{"formula": "Sr7Rh5In6Al3", "sg": "P-6", "xc": "ML-r2SCAN", "plasma frequency ω_p [eV]": 2.6}
{"formula": "Ir9Co6Y6La4Ca3", "sg": "P-1", "xc": "ML-r2SCAN", "plasma frequency ω_p [eV]": 1.7}